compound & theory & remark & estimated Tauc bandgap E$_g$ [eV] \\
\hline
GeSiTeSe glass (atomic ratio Ge:Si:Te:Se = 32:6:5:57) & ML-r2SCAN with HSE06's shift & a learned potential made the glass; this method failed a lab check & 1.3 \\
La–Zr–Si–O glass (26 at.% La, 8.7 at.% Zr, 3 at.% Si and 62.3 at.% O) & ML-r2SCAN with HSE06's shift & a learned potential made the glass; this method failed a lab check & 5.2 \\
Ta–Ca–Hf–O glass (22.2 at.% Ta, 7.7 at.% Ca, 2.3 at.% Hf and 67.8 at.% O) & ML-r2SCAN with HSE06's shift & a learned potential made the glass; this method failed a lab check & 4.8 \\
B–Al–Si–La–O glass (13.4 at.% B, 9.2 at.% Al, 8.8 at.% Si, 6.9 at.% La and 61.8 at.% O) & ML-r2SCAN with HSE06's shift & a learned potential made the glass; this method failed a lab check & 6.6 \\
amorphous Si59Bi24Zr17 oxynitride with 39% N & ML-r2SCAN with HSE06's shift & a learned potential made the glass; this method failed a lab check & 3.5 \\
Al–Zn–Sn–W–O glass (13.7 at.% Al, 7.9 at.% Zn, 7.6 at.% Sn, 6.8 at.% W and 64 at.% O) & ML-r2SCAN with HSE06's shift & a learned potential made the glass; this method failed a lab check & 4.1 \\
In–W–Zn–Sn–O glass (16.8 at.% In, 8.6 at.% W, 7.5 at.% Zn, 2.9 at.% Sn and 64.2 at.% O) & ML-r2SCAN with HSE06's shift & a learned potential made the glass; this method failed a lab check & 3.4 \\
Si–Y–Al–O glass (27.9 at.% Si, 4.1 at.% Y, 2.4 at.% Al and 65.6 at.% O) & ML-r2SCAN with HSE06's shift & a learned potential made the glass; this method failed a lab check & 6.7 \\
Ti–Zn–Ta–O glass (30.1 at.% Ti, 3.1 at.% Zn, 1 at.% Ta and 65.8 at.% O) & ML-r2SCAN with HSE06's shift & a learned potential made the glass; this method failed a lab check & 4.0 \\
Hf–Ta–Si–O glass (19.9 at.% Hf, 7.1 at.% Ta, 5.1 at.% Si and 67.8 at.% O) & ML-r2SCAN with HSE06's shift & a learned potential made the glass; this method failed a lab check & 5.1 \\
Si–Y–Ba–O–N glass (21.6 at.% Si, 20.2 at.% Y, 3.1 at.% Ba, 11.5 at.% O and 43.5 at.% N) & ML-r2SCAN with HSE06's shift & a learned potential made the glass; this method failed a lab check & 3.6 \\
AgTeS glass (atomic ratio Ag:Te:S = 6:55:39) & ML-r2SCAN with HSE06's shift & a learned potential made the glass; this method failed a lab check & 0.5 \\
amorphous Si74Ca26 oxynitride with 50% N & ML-r2SCAN with HSE06's shift & a learned potential made the glass; this method failed a lab check & 5.1 \\
Ti–Y–O glass (28.8 at.% Ti, 5.5 at.% Y and 65.8 at.% O) & ML-r2SCAN with HSE06's shift & a learned potential made the glass; this method failed a lab check & 4.1 \\
SiAsSe glass (atomic ratio Si:As:Se = 9:24:67) & ML-r2SCAN with HSE06's shift & a learned potential made the glass; this method failed a lab check & 1.7 \\
Y–Si–Zr–O glass (16.2 at.% Y, 15.1 at.% Si, 4.7 at.% Zr and 64 at.% O) & ML-r2SCAN with HSE06's shift & a learned potential made the glass; this method failed a lab check & 5.8 \\